ML-r2SCAN gives monoclinic LaAu2GeSb [P2_1/m] a universal anisotropy index of 0.61. ML-r2SCAN predicts that LaMgH5Pd2 [P-1] has a universal anisotropy index of 1.08. ML-r2SCAN predicts that hexagonal FeTaMgRu [P-6m2] has a universal anisotropy index of 0.41. ML-r2SCAN predicts that MoZrN2 [P4/mmm] has a universal anisotropy index of 1.77.